{"compound": "non-crystalline Ge18Sb17Se65", "method": "ML-r2SCAN+rVV10", "remark": "a learned potential made the glass", "density ρ [g cm⁻³]": 4.58}
{"compound": "orthorhombic CsF2NbO5W", "space_group": "Cmm2, #35", "method": "ML-r2SCAN+rVV10", "mh [m0]": 2.49}
{"compound": "non-crystalline Si17N18H65 (density 1.827 g/cm³)", "method": "ML-r2SCAN+rVV10", "remark": "a learned potential made the glass", "elastic modulus (E) [GPa]": 47.4}
{"compound": "IrTe2/phosphorene monolayer junction", "method": "ML-r2SCAN+rVV10", "work of adhesion W_adh for rigid separation [J/m2]": 0.33}
{"compound": "non-crystalline 66ZnO·20GeO2·14WO3", "method": "ML-r2SCAN meta-GGA", "remark": "a learned potential made the glass", "static dielectric constant": 12.1}
{"compound": "tetragonal Au2Ir3Ta4", "space_group": "I4/mcm, #140", "method": "ML-r2SCAN meta-GGA", "bulk modulus B0 [GPa]": 248}
{"compound": "Cu2FeAlS4", "space_group": "I-42m", "system": "(102) surface", "method": "ML-r2SCAN meta-GGA", "IP [eV]": 5.67}
{"compound": "TiZn2 on Si(111)", "method": "ML-r2SCAN with HSE06 band edges", "remark": "this method failed a lab check", "ΦBn [eV]": 0.35}
{"compound": "non-crystalline As43Te36Se21", "method": "ML-r2SCAN+rVV10", "remark": "a learned potential made the glass", "formation energy per atom (E_form) [eV per atom]": 0.07}
{"compound": "tetragonal Al12AuBiCu2Hf4", "space_group": "P4mm, #99", "method": "ML-r2SCAN meta-GGA", "G [GPa]": 71}
{"compound": "Ni(As) alloy at 650 K", "method": "ML-r2SCAN meta-GGA", "GB segregation free energy [eV]": -0.63}
{"compound": "WMoS4", "space_group": "P-3m1", "system": "Nb on W's site", "method": "ML-r2SCAN+rVV10 with HSE06 band edges", "remark": "further charges may be stable", "acceptor ionization energy (0/-) [eV]": 0.09}
{"compound": "triclinic C15H11NO2", "space_group": "P-1, #2", "method": "ML-HSE06 hybrid DFT", "predicted bandgap energy [eV]": 3.16}
{"compound": "K2RbPuPa2Te6", "space_group": "I4mm", "method": "ML-r2SCAN+rVV10", "ΔEf [eV per atom]": -1.26}
{"compound": "Fd-3m LaRh2(100) on Pna21 BeSiN2(010)", "method": "ML-r2SCAN+rVV10 with HSE06 band edges", "remark": "this method failed a lab check", "ΦBn [eV]": 3.69}
{"compound": "TiSnO4", "space_group": "Cmmm", "system": "interstitial S", "method": "an ML model of the study of a defect (r2SCAN, against HSE06's band edges)", "remark": "further charges may be stable", "E_f(defect) at EF = (EV + EC)/2 for the most favorable chemical potentials [eV]": 1.82}